1. Y4MnPSe2 [P2/m]: ML-r2SCAN volumetric mass density 5.18 g/cm³
2. Cu5CdPt2O8 [Cccm]: ML-r2SCANh energy of the lowest non-ferromagnetic order relative to the ferromagnetic state -20 meV per magnetic atom